Surrogate-model predictions

crystal & symmetry & case & method & migration barrier [eV] \\
\hline
monoclinic HfO$_{2}$ & P2$_{1}$/c, no. 14 & migration of the S interstitial, net charge 0 & ML-predicted r2SCAN meta-GGA & 1.64 \\
SnO2 & P42/mnm & Fe migration by the interstitial mechanism, rutile, charge +3 & ML-estimated r2SCAN meta-GGA & 0.53 \\
TiN & - & Y–vacancy pair moving on the N sublattice & estimated r2SCAN meta-GGA & 4.17 \\
ZnSe & - & migration of the Be interstitial, doubly positive & estimated r2SCAN meta-GGA & 0.69 \\
C54 TiSi$_{2}$ & Fddd, no. 70 & I–vacancy pair moving on the Si sublattice & surrogate r2SCAN meta-GGA & 1.24 \\
ZnS & F-43m & Ti migration by the vacancy mechanism, zinc-blende, on Zn's site, paired with a vacancy of Zn, charge -1 & ML-estimated r2SCAN meta-GGA & 1.52 \\
Ge & - & Sn–vacancy pair moving on the Ge sublattice, net charge 0 & ML-r2SCAN meta-GGA & 1.04 \\
4H-SiC & P6$_{3}$mc, no. 186 & migration of the Cu interstitial, net charge 0 & ML-predicted HSE06 hybrid DFT & 0.91 \\
GaP & - & N–vacancy pair moving on the P sublattice, singly negative & ML-HSE06 hybrid DFT & 2.59 \\
β-Ga$_{2}$O$_{3}$ & C2/m, no. 12 & Se–vacancy pair moving on the O sublattice, doubly positive & estimated r2SCAN meta-GGA & 2.36 \\
CdTe & - & Se–vacancy pair moving on the Te sublattice, net charge 0 & estimated HSE06 hybrid DFT & 1.73 \\
Si & Fd-3m & B migration by the interstitial mechanism, diamond-cubic, charge +3 & surrogate HSE06 hybrid DFT & 0.44 \\